{"formula": "Ga3TiLa2Ge4", "sg": "P-4m2", "xc": "ML-r2SCAN", "real relative permittivity (n² − k²) at 633 nm": -2.2}
{"formula": "Pb3Mo8Ti7Zr4", "sg": "Amm2", "xc": "ML-r2SCAN", "real relative permittivity (n² − k²) at 633 nm": 1.5}
{"formula": "AgOsCrNb", "sg": "F-43m", "xc": "ML-r2SCAN", "real relative permittivity (n² − k²) at 633 nm": 6.7}
{"formula": "Fe3Ta2C", "sg": "P6_3/mmc", "xc": "ML-r2SCAN", "real relative permittivity (n² − k²) at 633 nm": 1.1}
{"formula": "Bi2BaAs2", "sg": "P2_1/c", "xc": "ML-r2SCAN+rVV10", "real relative permittivity (n² − k²) at 633 nm": 8.0}
{"formula": "Nb2S", "sg": "P63/mmc", "xc": "ML-r2SCAN", "real relative permittivity (n² − k²) at 633 nm": 2.1}
{"formula": "GaLiTe2", "sg": "P3m1", "xc": "ML-r2SCAN", "real relative permittivity (n² − k²) at 633 nm": 7.4}
{"formula": "PdIn2La6", "sg": "Immm", "xc": "ML-r2SCAN", "real relative permittivity (n² − k²) at 633 nm": -6.2}
{"formula": "Pt5ScY6", "sg": "Immm", "xc": "ML-r2SCAN", "real relative permittivity (n² − k²) at 633 nm": -4.6}
{"formula": "Al6NiRh2", "sg": "C2/m", "xc": "ML-r2SCAN", "real relative permittivity (n² − k²) at 633 nm": 4.8}
{"formula": "ZnPdRuHf", "sg": "Pmmm", "xc": "ML-r2SCAN", "real relative permittivity (n² − k²) at 633 nm": 9.6}
{"formula": "Al5V9Bi2Pd2Au", "sg": "P4/mmm", "xc": "ML-r2SCAN", "real relative permittivity (n² − k²) at 633 nm": 6.3}
{"formula": "Sc2AlCoSi15Rh36", "sg": "C2/m", "xc": "ML-r2SCAN", "real relative permittivity (n² − k²) at 633 nm": -2.4}
{"formula": "KSrSiAs3Rh4", "sg": "P2/m", "xc": "ML-r2SCAN", "real relative permittivity (n² − k²) at 633 nm": 3.7}
{"formula": "La2PdPt3", "sg": "Fmmm", "xc": "ML-r2SCAN", "real relative permittivity (n² − k²) at 633 nm": 9.5}
{"formula": "SnCoTi2", "sg": "P4/mmm", "xc": "ML-r2SCAN", "real relative permittivity (n² − k²) at 633 nm": 5.8}
{"formula": "MgZn5Y6", "sg": "Immm", "xc": "ML-r2SCAN", "real relative permittivity (n² − k²) at 633 nm": 1.4}
{"formula": "Nb3Hf2GeB2As2", "sg": "P4/mmm", "xc": "ML-r2SCAN", "real relative permittivity (n² − k²) at 633 nm": 5.0}
{"formula": "Mg4Pt5In", "sg": "P4/mmm", "xc": "ML-r2SCAN", "real relative permittivity (n² − k²) at 633 nm": -8.3}
{"formula": "Y3Bi2Sb", "sg": "P-3m1", "xc": "ML-r2SCAN+rVV10", "real relative permittivity (n² − k²) at 633 nm": 9.5}
{"formula": "Ga2Ir2NbZr3Mg", "sg": "Amm2", "xc": "ML-r2SCAN", "real relative permittivity (n² − k²) at 633 nm": 1.8}
{"formula": "Pt2Pd4In2HoBa", "sg": "P6_3mc", "xc": "ML-r2SCAN", "real relative permittivity (n² − k²) at 633 nm": -2.9}
{"formula": "Rh4Ta8La3Ca9", "sg": "P6_3/mmc", "xc": "ML-r2SCAN", "real relative permittivity (n² − k²) at 633 nm": -2.5}
{"formula": "Zr2IrCu8", "sg": "C2/m", "xc": "ML-r2SCAN", "real relative permittivity (n² − k²) at 633 nm": -1.2}